These calculated values have been blurred a little, so none is exact

At the approximate hybrid DFT (HSE06) level, the tellurium–vacancy pair (Te_Si–V_Si) in diamond cubic elemental silicon (remark: the host may rearrange around v_Si(-2)) shows a binding energy (positive if they attract) (Te_Si(+1) + v_Si(-2) → Te_Si–v_Si(-1)) of 3.17 eV. According to approximate hybrid DFT (HSE06), a fluorine–titanium defect pair (F_O–Ti_Hf) in polar orthorhombic hafnium(IV) oxide (Pca2_1) has a binding energy (positive if they attract) (F_O(+1) + Ti_Hf(0) → F_O–Ti_Hf(+1)) of -0.28 eV.